Rough figures, taken from calculations and perturbed at random

Calculations on Fe migration by the interstitial mechanism in Al2O3 [R-3c] (corundum, charge +3, unpaired electrons: 1) with approximate r2SCAN (remark: 1 of the search's elastic bands or relaxations gave no result, which could hide a lower path; If the spin changes on the way, to 3 unpaired electrons, the barrier in r2SCAN in the smaller cell could be as low as 3.35 eV; If the spin changes on the way, to 5 unpaired electrons, the barrier in r2SCAN could be as low as 2.87 eV; In HSE06 the form with 5 unpaired electrons is 0.38 eV lower, and its own barrier is 2.80 eV) yield a [0 0 1] migration barrier of 3.89 eV.

Calculations on the Mn_Ga-Zn_Ga complex in wurtzite GaN with approximate HSE06 yield a trap level E_t − E_v (-/2-) of 2.38 eV.

With approximate HSE06, we obtain for the Si_Hf-Zr_Hf complex in ferroelectric orthorhombic HfO2 an E_bind (energy released on pairing) for Si_Hf• + Zr_Hf× ⇌ (Si_Hf-Zr_Hf)• of 0.37 eV.